# Approximate values from a learned model for possibly hypothetical materials (not first-principles results)

crystal & symmetry & theory & result \\
\hline
Zr$_{5}$Sn$_{3}$Sb & P6$_{3}$/mcm & ML-r2SCAN & shear modulus G 71 GPa \\
Ni(OH)$_{2}$ & Pbcn & ML-HSE06 & electronic part of the relative permittivity (ε$_{el}$) 3.2 \\